Within ML-DFT-r2SCAN, GaY$_4$S$_3$ [Cmcm] is found to have a modulus of rigidity (G) of 52 GPa.
MnZnBi$_2$O$_6$ [R3] was studied in ML-r2SCAN+U, where its hole mass equals 2.81 m₀.
ZrPd3 on AlN(000-1) was studied in ML-DFT-r2SCAN, where its interface energy equals 2.03 J/m2.
Within ML-r2SCAN+rVV10, Cd$_2$Tl$_4$Cs$_4$PoCl$_{16}$ [P1] is found to have a hole mass of 2.24 m₀.